A fitted model's guesses (not simulated directly)

Crystal & Symmetry & Method & Unscreened plasma frequency [eV] \\
\hline
BaSr6Ir & #15 & ML-DFT-r2SCAN & 1.72 \\
Mn3Pd12Au & #123 & ML-DFT-r2SCAN & 4.81 \\
CaNiPdZn2 & #119 & ML-DFT-r2SCAN & 4.71 \\
La6Gd12Cu2IrF15 & #65 & ML-DFT-r2SCAN & 1.93 \\